Surrogate-model predictions

Formula  Method  Remark  Result
P4_2/mnm RuO2 (100)/Cmcm HfGe2 (021)  ML-estimated r2SCAN+rVV10  -  interface separation energy 2.51 J/m²
Pbam Ru5Si3(010) on P6/mmm AlB2(0001)  ML-estimated r2SCAN+rVV10  -  interface separation energy 4.24 J/m²
Sn(100) on AlN(10−10) (wurtzite structure)  ML-estimated r2SCAN+rVV10  this method failed its lab check  work of interfacial separation per unit area 1.23 J/m²
Pm-3n Cr3Si (111)/P-3m1 MgI2 (0001)  ML-estimated r2SCAN+rVV10  this method failed a lab check: work of separation  interface separation energy 0.45 J/m²
P4_2/mnm ZnF2 (100)/P-43m Cu3VSe4 (110)  ML-estimated r2SCAN+rVV10  -  interface separation energy 0.58 J/m²
Immm Ti3B4(001) on Pm-3m VIr3(110)  ML-estimated r2SCAN+rVV10  -  interface separation energy 4.97 J/m²
Pa-3 MgSe2 (100)/Pa-3 ZnSe2 (100)  ML-estimated r2SCAN+rVV10  -  interface separation energy 0.66 J/m²
MoSi-terminated Mo3Si (001) (A15 type) covered by Ir (001)  ML-estimated r2SCAN+rVV10  this method has passed no lab check, and failed one on pairs that react  work of interfacial separation per unit area 5.35 J/m²